formula & space group & case & functional & remark & result \\
\hline
K$_{2}$TeSe & #62 & - & ML-r²SCAN+rVV10 & - & effective mass of a hole (m*$_{h}$) 1.59 m₀ \\
P$_{13}$H$_{10}$Cl$_{2}$Ir$_{2}$O & #15 & - & ML-r²SCAN+rVV10 & - & average electron effective mass 4.1 m₀ \\
Ag2CdSiS4 & I-4 & (310) surface & ML-r²SCAN+rVV10 & - & surface formation energy 0.63 J/m2 \\
amorphous Hf86Zr14 oxide & - & - & ML-r²SCAN & a learned potential made the glass & zero-frequency dielectric constant 20.0 \\